Estimates, from a fitted model

For each compound: ML-estimated κ_L [W/(m K)]; ML-estimated bulk modulus [GPa]
Au2In2Cr | 1.4 90
SnBeAs2 | 17 70
MnCa2N2 | 7.1 86
NaGaSe2 | 1.5 30.9
Ga3Pb | 1.5 47.4
SmPdPt | 3.4 141
SnInTe3 | 0.76 29.2
CoBiS | 3.7 100